C10H6CuN4O4 [P21/c], (21-1) surface; ML-BEEF-vdW, on RPBE's structures; H adsorption energy (BEEF-vdW) -0.07 eV
La2CuZn2 [C2/m]; ML-r2SCAN meta-GGA; free-carrier plasma frequency 2.73 eV
Ti4V4Si [I-42d]; ML-r2SCAN meta-GGA; shear modulus μ 38.1 GPa
Mg2Cd2SnAs3P [P21/m]; ML-r2SCAN meta-GGA; κ$_{L}$ (avg., isotopically pure, 300 K, r2SCAN-BTE) 1.07 W/m·K
PaP$_{2}$O$_{6}$F$_{2}$ [P-3m1]; ML-r2SCAN+rVV10; CBM effective mass 8.3 m₀
GaAs0.3125Sb0.6875/In0.1875Al0.5625Ga0.25As on InP(001); ML-HSE06 with spin–orbit coupling (remark: this method failed a lab check); CBO (second layer relative to the first layer) 0.07 eV
La3Rh7Au2 [I-4m2]; ML-r2SCAN meta-GGA; estimated bandgap energy 0.00 eV
Pt [Fm-3m], dilute V solute; ML-r2SCAN meta-GGA; enthalpy of dissolution of the solute from its elemental form -2.62 eV
Tl7AgAu12Se10 [Pc], Se and Au on each other's sites, charge: 0; ML-r2SCAN+rVV10; E$_{f}$ (close antisite pair) 1.22 eV
Hg$_{3}$(BBr$_{4}$)$_{2}$Br$_{4}$ [P-1]; ML-HSE06+D3; formation enthalpy -0.52 eV atom⁻¹
ZnSnSbAs [R3m], (01-12) surface; ML-r2SCAN+rVV10; work function 4.68 eV
1L-PtSe$_{2}$/PdTe$_{2}$; ML-r2SCAN+rVV10 with HSE06 band edges (remark: this method failed a lab check); Schottky barrier Φ$_{n}$ 0.75 eV
Zn$_{0.6875}$Mg$_{0.3125}$S$_{0.1875}$Se$_{0.8125}$/InAlP (In fraction 0.8125) heterostructure (substrate: Ge(001)); ML-HSE06 with spin–orbit coupling (remark: this method failed a lab check); CBO (second layer relative to the first layer) -0.08 eV
ZnSnAs2 [I-42d], neutral As vacancy, As-rich; ML-r2SCAN meta-GGA; ΔE$_{f}$ 1.96 eV
AgPdNbO$_{4}$ [Imma]; ML-r2SCAN+rVV10; static ε$_{r}$ 28.4
film of Ru (0001) on LaScO$_{3}$ (001) (orthorhombic perovskite type); ML-r2SCAN+rVV10 with HSE06 band edges; Schottky barrier Φ$_{n}$ 2.38 eV